Surrogate-model predictions

At the estimated r²SCAN+rVV10 level, CaCu5-type ThIr5(10-10) grown on tetragonal BaTe3(100) (remark: this method failed a lab check: work of separation) shows a work of separation of 2.8 J/m².
According to estimated r²SCAN+rVV10, Pa-3 RuSe2(100) on I4/mmm BaO2(001) has a work of separation of 0.5 J/m².